Approximate values from a learned model for known or invented materials (not first-principles results)

[ML-r2SCAN+rVV10 with HSE06 band edges] YOCl (Pmmn), point defect Yᵢ (remark: further charges may be stable): transition level above valence band (+1/0) = 5.70 eV